Machine-learning estimates, not calculations

Within ML-predicted HSE06, P substituting for O paired with interstitial Li at nearest-neighbour distance in monoclinic HfO2 is found to have a pair binding energy (P_O(-1) + Li_i(+1) → P_O–Li_i(0)) of 0.49 eV.
Al on Ga's site next to Si on Zn's site in InGaZnO4 (space group P2/m) (an ordered alloy) was studied in surrogate HSE06, where its neutral binding energy equals 0.01 eV.